Approximate values: calculated results with some random noise added.

For the cubic MnS(100)/rhombohedral InSe(0001) interface, the work of separation at the approximate r2SCAN+rVV10 level of theory is about 0.17 J/m².
For diffusion of the Sn_{Ti}-V_{Ti} complex in orthorhombic Si2Ti (#70, C54), the approximate r2SCAN upper bound on the migration barrier (in all three dimensions) is 4.02 eV.
[approximate r2SCAN (Ansatz, relaxing)] The segregation energy per defect for a (20-21) grain boundary in Ru with O in hole 2 is -0.72 eV.
Density functional theory with approximate r2SCAN puts the unrelaxed work of separation for crystalline Hf3WC4 on amorphous Al2O3 (remark: a learned potential made the glass) at about 1.2 J/m².
Entry for a pair made of a sulfur dopant on an oxygen site and a zinc dopant on a gallium site in β-Ga2O3: approximate r2SCAN lowest energy found relative to the nearest pair (charge -1, 4.29 Å apart) = about 0.6 eV.
Q: What is the approximate r2SCAN vacancy formation energy for Mg migration by the vacancy mechanism in Ir (Fm-3m, fcc, on Ir's site, paired with a vacancy of Ir)? A: 1.1 eV.
For the cubic ZnAl2O4(111)/orthorhombic BiNbO4(010) interface, the conduction offset (film less substrate) expected from approximate r2SCAN+rVV10 with HSE06 band edges is 1.7 eV.
Our approximate r2SCAN estimate of the unrelaxed work of separation for largely disordered BeW on top of a-HfO2 (remark: a learned potential made the glass) is 2.8 J/m².
Note on a pair made of a scandium dopant on a zirconium site and a scandium dopant on a zirconium site in monoclinic O2Zr (#14): transition level above valence band (0/-2) with approximate r2SCAN is about 1.02 eV.
Turning to C on Si's site next to a vacancy of Si in β-Si3N4 (P63/m) (remark: C_Si–v_Si can rearrange into a lower defect; v_Si can rearrange into a lower defect), the approximate HSE06 binding energy (positive if they attract) (between neutral defects) amounts to 2.13 eV.
Applied to indium incorporated on the silicon site surrounded by 3 Ti, 2 Ge and 1 Si (plane 1, site 1) in sample 3 of Si0.5Ge0.5 contacted with amorphous Ti0.62(Si,Ge)0.38, approximate r2SCAN (VASP, relaxed) gives the shift of the electron barrier as about -0.05 eV.
The value we adopt for the approximate r2SCAN+rVV10 with HSE06 band edges conduction offset (film less substrate) of the monoclinic Ga2O3(100)/tetragonal SnO2(101) interface is 1.01 eV.
Modelling interstitial nickel (Ni_{i}) diffusion in rhombohedral Al2O3 (#167, corundum, q = 0) with approximate r2SCAN, one finds that the migration barrier (in all three dimensions) is 1.3 eV.
For the electron barrier from the first layer into the second of Al0.5625Ga0.4375As0.4375Sb0.5625/GaAsSb (Sb content 25%), pseudomorphic on InP(001), approximate HSE06+SOC yields about -0.64 eV.
For a-Co0.50Si0.50/Si (contact sample 2, dopant: Se_Si, plane 2, site 1, NN: 4 Si), the shift of the electron barrier at the approximate HSE06+SOC (Ansatz) level of theory is -0.7 eV.
If approximate r2SCAN is used for a titanium vacancy in tetragonal O3SrTi (#140) (remark: sensitive to the host's soft mode; the perfect host can distort, which the reference lacks; the host may rearrange around v_Ti(0); v_Ti can rearrange into a lower defect), the resulting transition level above valence band (0/-4) is about 0.42 eV.
The transition level below conduction band (+1/0) obtained with approximate HSE06 for a pair made of a nitrogen dopant on a carbon site and a sulfur dopant on a carbon site in 4H-CSi (#186) is 0.47 eV.
For the interface of GaAs on Ge(001), the conduction band offset (GaAs less Ge) at the approximate HSE06 level of theory is about -0.3 eV.
